crystal, symmetry, method, result
Ca7Si3Ir2Au3(110) surface, "Cm, monoclinic", ML-DFT-r2SCAN, tensile surface stress averaged over directions 0.6 N/m
strontium yttrium selenide Sr5Y3Se8, "R-3m, rhombohedral", ML-r2SCAN+rVV10, transverse sound speed 2.7 km/s